Rough figures, taken from calculations and perturbed at random

{"compound": "HfO2", "system": "+3 state of F_O with a neighbouring V_O, polar orthorhombic", "method": "approximate HSE06", "remark": "The guest and the vacancy have formal charges of one sign, so they may repel, and be kept together only by the definition", "kinetic barrier to long-range diffusion (along [0 0 1]) [eV]": 0.71}